Surrogate-model predictions

At the ML-estimated r2SCAN+rVV10 level, YFeO3(100)/GeSe(001) shows an ideal work of separation (W_sep) of 0.77 J/m2. At the ML-estimated r2SCAN+rVV10 level, Nb2Se(001)/VTc(100) shows an ideal work of separation (W_sep) of 2.92 J/m2. At the ML-estimated r2SCAN+rVV10 level, the CoAl(110)–NaF(001) interface (remark: this method failed a lab check: a work of adhesion's change between two substrates) shows a separation work of 0.37 J/m2. At the ML-estimated r2SCAN+rVV10 level, WC(11-20)/PtSe2(0001) shows an ideal work of separation (W_sep) of 1.38 J/m2. At the ML-estimated r2SCAN+rVV10 level, Pt(110)/YNi2(110) shows an ideal work of separation (W_sep) of 5.03 J/m2. According to ML-estimated r2SCAN+rVV10, V2AlC(0001)/WP2(021) has an ideal work of separation (W_sep) of 3.84 J/m2. According to ML-estimated r2SCAN+rVV10, Pnma FeB(001) on C2/c CaAl4O7(100) (remark: this method failed a lab check: work of separation) has an ideal work of separation (W_sep) of 1.14 J/m2. At the ML-estimated r2SCAN+rVV10 level, Fd-3m TiW(100) [bcc (100)] on Pm-3m YPt3(100) shows an ideal work of separation (W_sep) of 5.7 J/m2.